These calculated values have been blurred a little, so none is exact

Task: estimate the approximate HSE06 result for substitutional La on the Al sublattice paired with Ti substituting for Al in alpha-Al2O3 (space group R-3c).
Answer: fixed-charge binding energy (q = 0) 0.18 eV

Q: What does approximate HSE06 give for the nearest-neighbour pair of Li occupying one Ga site and S substituting for O in monoclinic Ga2O3?
A: The ε(0/-2) − E_V is 2.63 eV.

Q: What does approximate HSE06 give for Al on Si's site next to interstitial H in 4H-SiC?
A: The stabilization energy of the pair in Al_Si(-1) + H_i(+1) → Al_Si–H_i(0) is 1 eV.

Task: estimate the approximate HSE06 result for La on Hf's site next to N on O's site in monoclinic HfO2 (remark: La_Hf–N_O(+4) may not be converged; the host may rearrange around La_Hf–N_O(+3); the host may rearrange around La_Hf–N_O(+4)).
Answer: ε(+4/+3) measured down from the conduction band edge 4.7 eV

Q: What does approximate HSE06 give for a nearest-neighbor pair of a nitrogen vacancy and the aluminum vacancy in wurtzite AlN?
A: The position of the +1/0 level above the VBM is 1.96 eV.